Output of a DFT surrogate for materials that may not exist (not first-principles results)

| Crystal | Symmetry | Method | CBM effective mass [m0] |
|---|---|---|---|
| C6H4At2O2 | P21/c | ML-r²SCAN+rVV10 | 2.69 |
| Sr2BiAlO5 | P21 | ML-r²SCAN | 1.00 |